Estimates for ideal, clean interfaces

rhombohedral KLaO2(10-14) covered by cubic NaCl(110) by surrogate r2SCAN+rVV10 -> work of separation (WoS) 0.42 J/m2
Fm-3m YSb(100) on Pnnm PtGe2(010) by surrogate r2SCAN+rVV10 -> work of separation (WoS) 1.18 J/m2
tetragonal CaMoO4(001) covered by hexagonal Hf(10-10) by surrogate r2SCAN+rVV10 (remark: this method failed a lab check: work of separation) -> work of separation (WoS) 3.31 J/m2
cubic YPo(100) covered by cubic CoAl(100) by surrogate r2SCAN+rVV10 -> work of separation (WoS) 2.97 J/m2
hexagonal Hf2S(10-10) covered by orthorhombic Mo2C(101) by surrogate r2SCAN+rVV10 -> work of separation (WoS) 3.59 J/m2
orthorhombic SrZrO3(001) covered by tetragonal ZnSnAs2(110) by surrogate r2SCAN+rVV10 -> work of separation (WoS) 1.14 J/m2
Pm-3m LaSn3(110) on Cmcm FeAl6(111) by surrogate r2SCAN+rVV10 -> work of separation (WoS) 1.57 J/m2
Pbcn Mo2C(010) on Pnma TcP3(100) by surrogate r2SCAN+rVV10 (remark: this method failed a lab check: work of separation) -> work of separation (WoS) 3.58 J/m2
ZnF2(110) (rutile type)–Pd(111) interface by surrogate r2SCAN+rVV10 (remark: this method failed a lab check: a work of adhesion's change between two substrates) -> interfacial cleavage energy 0.77 J/m2
tetragonal AgAlS2(101) covered by hexagonal YCuO2(11-20) by surrogate r2SCAN+rVV10 -> work of separation (WoS) 1.19 J/m2
cubic CuCl(111)A covered by orthorhombic YSi(010) by surrogate r2SCAN+rVV10 (remark: this method failed a lab check: work of separation) -> work of separation (WoS) 1.75 J/m2
Pm-3m LaZn(110) on I4/mcm Hf2Ge(112) by surrogate r2SCAN+rVV10 -> work of separation (WoS) 2.64 J/m2
R-3m PtCoO2(01-12) on F-43m GaP(110) by surrogate r2SCAN+rVV10 (remark: this method failed a lab check: work of separation) -> work of separation (WoS) 1.19 J/m2
V-terminated SrVO3(001) (cubic perovskite type)–Pd(001) interface by surrogate r2SCAN+rVV10 (remark: this method has passed no lab check, and failed one on pairs that react) -> interfacial cleavage energy 1.69 J/m2
cubic Ni(110) covered by tetragonal WSi2(001) by surrogate r2SCAN+rVV10 -> work of separation (WoS) 4.49 J/m2
Pnnm RuSb2(010) on I-42d CdGeAs2(101) by surrogate r2SCAN+rVV10 -> work of separation (WoS) 1.03 J/m2